Machine-learning estimates, not calculations

monoclinic HfO₂ [P2₁/c, No. 14], Fᵢ-Be_{Hf}
functional: ML-HSE06
remark: shallow levels aren't counted
trap depth Ec − Et (−/3−): 3.34 eV

cubic Y₂O₃ [Ia-3, No. 206], Hᵢ-W_{Y}
functional: ML-HSE06
remark: shallow levels aren't counted
trap level Et − Ev (+/0): 3.73 eV

wurtzite AlN [P6₃mc, No. 186], Ga_{N}-Fe_{Al}
functional: ML-predicted HSE06
remark: shallow levels aren't counted
trap level Et − Ev (−/2−): 4.44 eV

tetragonal ZrO₂, Co diffusing interstitially, neutral
functional: surrogate r²SCAN
migration barrier: 1.44 eV

4H-SiC, Ti_{Si}-Pd_{Si}
functional: ML-estimated HSE06
remark: shallow levels aren't counted
trap level Et − Ev (−/2−): 2.34 eV

Si₂N₂O [Cmc2₁, No. 36], I_{N}-As_{N}
functional: estimated HSE06
remark: shallow levels aren't counted
trap level Et − Ev (2+/0): 3.48 eV

alpha-quartz GeO₂, Beᵢ-Mg_{Ge}
functional: ML-estimated HSE06
binding energy Eb (isolated defects minus complex) for neutral pair from neutral constituents: 7.46 eV

In2O3 [Ia-3], W migration by the vacancy mechanism, bixbyite, on In's site, paired with a vacancy of In, charge -3
functional: estimated HSE06
migration barrier: 3 eV

cuprite Cu₂O, Mg_{Cu}-Al_{Cu}
functional: estimated HSE06
binding energy Eb (isolated defects minus complex) for neutral pair from neutral constituents: -0.12 eV

sphalerite ZnTe, K on Zn's site next to interstitial H
functional: surrogate HSE06
binding energy Eb (isolated defects minus complex) for Fermi energy at mid-gap: 0.78 eV

C [Fd-3m], interstitial Be next to interstitial Cr
functional: ML-estimated HSE06
binding energy Eb (isolated defects minus complex) for (Beᵢ-Crᵢ)³⁺ from Beᵢ⁺ + Crᵢ²⁺: -1.18 eV

α-quartz SiO₂ [P3₂21, No. 154], Liᵢ-C_{Si}
functional: ML-estimated HSE06
remark: shallow levels aren't counted
trap level Et − Ev (−/2−): 7.55 eV

wurtzite GaN, Niᵢ-S_{N}
functional: estimated HSE06
remark: shallow levels aren't counted
trap level Et − Ev (2+/+): 1.21 eV

diamond cubic Si, Naᵢ-Te_{Si}
functional: ML-predicted HSE06
binding energy Eb (isolated defects minus complex) for (Te_{Si}-Naᵢ)⁺ from Te_{Si}⁰ + Naᵢ⁺: 0.41 eV

wurtzite ZnO, N diffusing interstitially, +3 charge state
functional: ML-predicted r²SCAN
migration barrier: 1.33 eV

monoclinic Ga₂O₃, F_{O}-Cu_{Ga}
functional: ML-predicted HSE06
binding energy Eb (isolated defects minus complex) for neutral pair from neutral constituents: 3.51 eV

diamond-cubic Ge, Cᵢ-Beᵢ
functional: ML-estimated HSE06
binding energy Eb (isolated defects minus complex) for neutral pair from neutral constituents: 1.95 eV

zinc-blende SiGe, Cᵢ-Ga_{Si}, an ordered alloy
functional: ML-estimated HSE06
remark: shallow levels aren't counted
trap level Et − Ev (+/0): 0 eV

MgO [Fm-3m, No. 225], Niᵢ-V_{O}
functional: surrogate HSE06
remark: shallow levels aren't counted
trap level Et − Ev (3+/2+): 1.71 eV

HfZrO4 [Pc], Ag on Hf's site next to Ta on Hf's site, an ordered alloy
functional: ML-predicted HSE06
binding energy Eb (isolated defects minus complex) for Fermi energy at mid-gap: 0.65 eV

zircon-type ZrSiO₄, C diffusing interstitially, +2 charge state
functional: surrogate HSE06
migration barrier: 1.81 eV

zircon-type HfSiO₄, Te diffusing interstitially, +6 charge state
functional: ML-estimated r²SCAN
migration barrier: 2.66 eV

zinc-blende CdTe, Naᵢ-Cuᵢ
functional: ML-HSE06
remark: shallow levels aren't counted
trap level Et − Ev (2+/0): 1.45 eV

hexagonal La₂O₃, Sn_{La}-Re_{La}
functional: ML-estimated HSE06
binding energy Eb (isolated defects minus complex) for (Re_{La}-Sn_{La})⁵⁻ from Re_{La}²⁻ + Sn_{La}³⁻: 0.2 eV

bulk 2H-WSe₂, B diffusing interstitially, -1 charge state
functional: ML-predicted r²SCAN
migration barrier: 1.33 eV

2H-WS2 [P63/mmc], F on S's site next to In on W's site
functional: ML-predicted HSE06
remark: shallow levels aren't counted
trap depth Ec − Et (0/−): 1.49 eV

h-BN, Nᵢ-Coᵢ
functional: ML-HSE06
remark: shallow levels aren't counted
trap level Et − Ev (2+/+): 0.13 eV

InGaZnO₄ [P2/m, No. 10], V_{In}-Ti_{Zn}, an ordered alloy
functional: ML-HSE06
binding energy Eb (isolated defects minus complex) for (Ti_{Zn}-V_{In})⁻ from Ti_{Zn}²⁺ + V_{In}³⁻: 2.09 eV

rutile (TiO₂), I_{O}-Al_{Ti}
functional: estimated HSE06
binding energy Eb (isolated defects minus complex) for (Al_{Ti}-I_{O})⁰ from Al_{Ti}⁻ + I_{O}⁺: 0.47 eV

theta-Al₂O₃, Cl_{O}-C_{O}
functional: ML-HSE06
remark: shallow levels aren't counted
trap level Et − Ev (3+/+): 1.77 eV